amorphous Ge₇As₄₂S₅₁ (at.%) by ML-r²SCAN+D3 (remark: a learned potential made the glass) -> formation energy -0.1 eV/atom